Task: estimate the ML-DFT (r2SCAN) result for crystalline ZrMoC2 on amorphous Al2O3 with 4.5 O/nm² between them (remark: a learned potential made the glass).
Answer: unrelaxed work of separation 2.58 J/m2

Q: What does ML-r2SCAN+rVV10 with HSE06 band edges give for a Fe₄N (110)/SnS₂ (0001) stack (remark: this method failed a lab check)?
A: The Schottky barrier height for electrons is 0.60 eV.

Q: What does ML-DFT (r2SCAN) give for K2CoAu7 (space group P-4m2)?
A: The shear modulus is 17.9 GPa.

Task: estimate the ML-r2SCAN+rVV10 with HSE06 band edges result for InP (110) with a BaCu₂O₂ (001) overlayer.
Answer: VBM of BaCu₂O₂ relative to InP -0.06 eV

Task: estimate the ML-DFT (r2SCAN) result for a-(TeO₂)₀.₉₁₃(La₂O₃)₀.₀₈₇ (remark: a learned potential made the glass).
Answer: static dielectric constant 20.8

Task: estimate the ML-r2SCAN+rVV10 with HSE06 band edges result for Pb (001) on TiO₂ (100) (rutile type).
Answer: Schottky barrier height for electrons 0.32 eV

Q: What does ML-r2SCAN+rVV10 give for the Cu₃AsS₄ (110)/AlF₃ (10-14) interface, fit 3 (remark: this method failed a lab check)?
A: The interfacial work of separation is 0.37 J/m2.

Q: What does ML-r2SCAN+rVV10 give for amorphous In41Zn37Sn22 oxide (remark: a learned potential made the glass)?
A: The E_form is -1.70 eV/atom.

Q: What does ML-HSE06 + SOC give for In0.625Al0.375P/Ge on Si(001) (remark: this method failed a lab check)?
A: The VBM of In₀.₆₂₅Al₀.₃₇₅P relative to Ge is -1.15 eV.

Q: What does ML-DFT (r2SCAN) give for the neutral sulfur vacancy (V_{S}) in LiScIn₄S₈ (space group R3m) (S-rich conditions)?
A: The defect formation enthalpy ΔHf is 2.17 eV.

Q: What does ML-DFT (r2SCAN) give for Ba₅Zn₃SiSb₇P₃ (space group P4/nmm)?
A: The estimated E_gap is 0.00 eV.

Task: estimate the ML-DFT (r2SCAN) result for LaCuGa₂ (space group Cmmm).
Answer: shear modulus 47.5 GPa

Q: What does an ML model of a dielectric-dependent hybrid + SOC give for SrHf0.5Ti0.5O3/KTa0.5Nb0.5O3 on SrTiO3(001) (remark: this method failed a lab check)?
A: The CBM of KTa₀.₅Nb₀.₅O₃ relative to SrHf₀.₅Ti₀.₅O₃ is -1.38 eV.

Task: estimate the ML-r2SCAN+rVV10 with HSE06 band edges result for Mo (110) on spinel-type MgAl₂O₄ (001).
Answer: Schottky barrier height for electrons 2.84 eV

Task: estimate the ML-HSE06 on a learned potential's paths result for Mg migration by the vacancy mechanism in MgBi2Nb2O9 (space group Cmc21) (charge: 2, path: the easiest).
Answer: Em 2.79 eV

Q: What does ML-r2SCAN+U give for MnNi₂Bi₃O₉ (space group P1)?
A: The mh is 4.1 m₀.

Task: estimate the ML-DFT (r2SCAN) result for Hf₈₉Ti₇Fe₄ amorphous alloy (at.%) (remark: a learned potential made the glass).
Answer: E_form 0.13 eV/atom

Task: estimate the ML-DFT (r2SCAN) result for SiN₂O₇ (space group P-1).
Answer: shear modulus 10.8 GPa

Q: What does ML-hybrid DFT (HSE06) give for Ni₆GeO₈ (space group Fm-3m)?
A: The high-frequency dielectric constant is 4.32.

Q: What does ML-r2SCAN+rVV10 give for a-(GeO₂)₀.₃₇(ZnO)₀.₃₆(SiO₂)₀.₂₇ (remark: a learned potential made the glass)?
A: The E_form is -2.05 eV/atom.

Q: What does ML-DFT (r2SCAN) give for paired Ni-on-Zn and Zn-on-Ni antisites in Ni₇Zn (space group Fm-3m) (charge: 0)?
A: The formation energy of a close antisite pair is -0.05 eV.

Q: What does ML-DFT (r2SCAN) give for Cu₆₆Mg₁₈P₁₆ amorphous alloy (at.%) (remark: a learned potential made the glass)?
A: The E_form is -0.11 eV/atom.

Task: estimate the ML-r2SCAN+rVV10 with HSE06 band edges result for R-3m Sr2NBr(10-14) on Pnma SrH2(001), fit 2.
Answer: VBM of Sr₂NBr relative to SrH₂ 1.22 eV

Task: estimate the ML-DFT (r2SCAN) result for Zr₃AlC (space group Pm-3m).
Answer: intrinsic resistivity at 300 K 43.8 micro-ohm cm

Task: estimate the ML-DFT (r2SCAN) result for CaCoRhGe2 (space group I-4m2).
Answer: estimated E_gap 0.00 eV

Task: estimate the ML-DFT (r2SCAN) result for 4H-SiC (0001) with a PtSi overlayer.
Answer: areal energy density of the interface 1.35 J/m2

Task: estimate the ML-r2SCAN+rVV10 with HSE06 band edges result for Te₂SO₇ (110) with a cubic C (111) overlayer.
Answer: VBM of C relative to Te₂SO₇ 0.24 eV

Task: estimate the ML-DFT (r2SCAN) result for the (010) surface of RbLiZnSiTe₄ (space group I222).
Answer: ionization energy 4.62 eV

Task: estimate the ML-hybrid DFT (HSE06) result for the (111) surface of CaGa₂Sb₂ (space group P2/m) (from the bulk band edges).
Answer: ionization energy 3.83 eV

Task: estimate the ML-DFT (r2SCAN) result for the (001) surface of GeIr₂Te₂ (space group I4/mmm).
Answer: r2SCAN-calculated sulfur adsorption energy ΔE_S 0.76 eV

Task: estimate the ML-DFT (r2SCAN) result for C13H14BrNO2S2 (space group P-1).
Answer: high-frequency dielectric constant 3.09

Task: estimate the ML-DFT (r2SCAN) result for a-Ti₆₄H₃₆ (at.%, ρ = 1.951 g/cm³) (remark: a learned potential made the glass).
Answer: static dielectric constant 15.1